Surrogate-model predictions

Pd (100) on top of Pb2O3 (10-2) by surrogate r2SCAN+rVV10 (remark: this method failed a lab check: work of separation) => ideal work of separation 1.65 J/m²
Sb (0001) on a GaN (10−10) substrate by surrogate r2SCAN+rVV10 (remark: this method failed its lab check) => ideal work of separation 0.58 J/m²
P213 PdGa(100) on Ibam Na3AgO2(001) by surrogate r2SCAN+rVV10 (remark: this method failed a lab check: work of separation) => ideal work of separation 0.9 J/m²
V3Ge (111) on top of SrGa2Te4 (010) by surrogate r2SCAN+rVV10 (remark: this method failed a lab check: work of separation) => ideal work of separation 1.34 J/m²
HoTe (100) on top of InGaAs2 (112) [zincblende (110)] by surrogate r2SCAN+rVV10 (remark: this method failed a lab check: work of separation) => ideal work of separation 0.88 J/m²
ZrAl3 (001) on top of TaN (11-20) (P-62m) by surrogate r2SCAN+rVV10 => ideal work of separation 2.9 J/m²
LaInO3 (110) on top of ScAl3C3 (0001) by surrogate r2SCAN+rVV10 => ideal work of separation 2.63 J/m²
bcc W (110) on top of rhombohedral CuAlO2 (01-12) by surrogate r2SCAN+rVV10 (remark: this method failed a lab check: work of separation) => ideal work of separation 2.14 J/m²
P21/m NbSe3(001) on P4132 Nb3Al2C(110) by surrogate r2SCAN+rVV10 => ideal work of separation 2.2 J/m²
NbIr (101) on top of Ni2Ge (100) by surrogate r2SCAN+rVV10 => ideal work of separation 3.42 J/m²
Nb5N6 (10-10) on top of Hf2Si (101) by surrogate r2SCAN+rVV10 => ideal work of separation 3.77 J/m²
SrAg5 (11-21) on top of Nb3B2 (100) by surrogate r2SCAN+rVV10 => ideal work of separation 2.45 J/m²
I4/mmm MoSi2(110) on I4/mmm OsAl2(101) by surrogate r2SCAN+rVV10 (remark: this method failed a lab check: work of separation) => ideal work of separation 3.19 J/m²
LaNi2 (111) on top of Ti (10-10) by surrogate r2SCAN+rVV10 => ideal work of separation 3.12 J/m²
Pt (111) on top of Y2BiO2 (001) by surrogate r2SCAN+rVV10 => ideal work of separation 4.03 J/m²
Zn (0001) on top of BaGeO3 (001) by surrogate r2SCAN+rVV10 (remark: this method failed a lab check: work of separation) => ideal work of separation 0.73 J/m²
Ta (110) on top of CaSe (100) by surrogate r2SCAN+rVV10 (remark: this method failed a lab check: work of separation) => ideal work of separation 1.12 J/m²
YCu5 (10-10) on top of LiI (100) by surrogate r2SCAN+rVV10 (remark: this method failed a lab check: work of separation) => ideal work of separation 0.59 J/m²
HfTe2 (0001) on top of PrNbO4 (22-1) by surrogate r2SCAN+rVV10 (remark: this method failed a lab check: work of separation) => ideal work of separation 0.42 J/m²
orthorhombic SrZrO3 (001) on top of RbCl (110) by surrogate r2SCAN+rVV10 => ideal work of separation 0.55 J/m²
Fm-3m CaSe(100) on P-3m1 CaMg2N2(0001) by surrogate r2SCAN+rVV10 => ideal work of separation 0.62 J/m²
WSi2 (110) on top of HoTl (100) by surrogate r2SCAN+rVV10 => ideal work of separation 3.24 J/m²
FePt (001) on top of Ba2ZrS4 (001) by surrogate r2SCAN+rVV10 (remark: this method failed a lab check: work of separation) => ideal work of separation 1.48 J/m²
P4mm BaTiO3(110) on I-42d AgGaSe2(110) by surrogate r2SCAN+rVV10 => ideal work of separation 1.02 J/m²
CoGe (001) on top of Co2AlSi2 (01-11) by surrogate r2SCAN+rVV10 => ideal work of separation 4.24 J/m²
Ga (001) on top of Y3TaO7 (110) by surrogate r2SCAN+rVV10 (remark: this method failed a lab check: work of separation) => ideal work of separation 0.97 J/m²
Cu3Ge (100) on top of Sb (0001) by surrogate r2SCAN+rVV10 => ideal work of separation 0.87 J/m²
cubic La (100) on top of NaF (100) by surrogate r2SCAN+rVV10 (remark: this method failed a lab check: work of separation) => ideal work of separation 0.47 J/m²
Ti(0001) on Ni2Si(101) (Co2Si structure) by surrogate r2SCAN+rVV10 (remark: this method has passed no lab check, and failed one on pairs that react) => ideal work of separation 4.69 J/m²
HoHg (110) on top of Co2B (211) by surrogate r2SCAN+rVV10 => ideal work of separation 3.11 J/m²
AlN (0001)A on top of KCl (100) by surrogate r2SCAN+rVV10 => ideal work of separation 0.65 J/m²
In (101) on top of MgPd (110) by surrogate r2SCAN+rVV10 => ideal work of separation 1.83 J/m²